Estimates, from a fitted model

Columns: ML-estimated energy gap [eV]; ML-estimated bulk modulus K [gigapascals]; ML-estimated high-frequency dielectric constant; ML-estimated linear thermal expansion coefficient [ppm/K]
HfSnO3: 2.8 32.3 4.7 11.3
O<sub>13</sub>P<sub>5</sub>Rb<sub>2</sub>: 7.5 29.7 2.3 22.2
Ca4NaGa3O9: 4.8 96 3.2 11.0
BaSnAg2Te0.24SSe2.76: 1.5 34.1 6.8 14.6
MgP<sub>1.66</sub>As<sub>0.34</sub>O<sub>6</sub>: 6.8 74 2.5 9.7
HfSe<sub>6</sub>Cl<sub>6</sub>: 2.2 12.5 4.7 31.8
CuBiClO<sub>2</sub>: 1.7 57 5.4 13.2
La<sub>1.19</sub>Bi<sub>0.81</sub>S<sub>3</sub>: 1.2 60 10 14.2